A fitted model's guesses for materials that may not exist (not first-principles results):

C17H14AuClN2 in P-1 by ML-r2SCAN+rVV10 => hole effective mass m_h* 7.6 mₑ
Pu2Nb6Te14SO39 in P-3m1 by ML-r2SCAN+U and PBEsol+U => static dielectric constant ε_0 21.4
La2Zn3InGa4 in P-4m2 by ML-r²SCAN => elastic shear modulus 45.1 GPa
Sr3P6S6N8 in P-3, N antisite on the S site by ML-HSE (remark: further charges may be stable) => charge-state transition level (+1/0) referenced to the VBM 0.29 eV